A fitted model's guesses (not first-principles results).

Task: estimate the ML-r²SCAN+U result for trigonal Ti₂Cr₃O₈ [P3̄1m].
Answer: m_h* 5.8 m_e

Q: What does ML-r²SCAN+rVV10 give for triclinic Ac₃BiH₃Br₃F₆ [P1̄]?
A: The m_h* is 3.15 m_e.

Q: What does ML-r²SCAN+rVV10 give for orthorhombic RbZnHgPo₂ [Cmme]?
A: The m_h* is 0.50 m_e.

Q: What does ML-r²SCAN+U give for monoclinic LaDyBeMoO₆ [Pm]?
A: The m_h* is 5.6 m_e.